# Estimates from a network trained on simulations for materials that may not exist (not calculations)

[ML-r2SCAN+rVV10 shifted to the HSE06 gap] Li2Pb(OH)6 (space group R-3): direct absorption onset at α = 1 μm⁻¹ = 4.34 eV
[ML-r2SCAN+rVV10 shifted to the HSE06 gap] Cs3Nb2Bi3 (space group P21/m): direct absorption onset at α = 1 μm⁻¹ = 0.79 eV
[ML-r2SCAN+rVV10 shifted to the HSE06 gap] KPb3Br7 (space group C2/m): direct absorption onset at α = 1 μm⁻¹ = 3.78 eV
[ML-r2SCAN shifted to the HSE06 gap] NaBrF2 (space group P63/mmc): direct absorption onset at α = 1 μm⁻¹ = 5.49 eV
[ML-r2SCAN+U shifted to the HSE06 gap] Y2Ni2O5 (space group Cmcm): direct absorption onset at α = 1 μm⁻¹ = 4.00 eV
[ML-r2SCAN shifted to the HSE06 gap] Sr2TbNbSe6 (space group I4/m): direct absorption onset at α = 1 μm⁻¹ = 1.08 eV
[ML-r2SCAN+U shifted to the HSE06 gap] Er2HfV3Zn2O13 (space group P-1): direct absorption onset at α = 1 μm⁻¹ = 2.50 eV
[ML-r2SCAN shifted to the HSE06 gap] Sr3VS3 (space group P63/m): direct absorption onset at α = 1 μm⁻¹ = 1.33 eV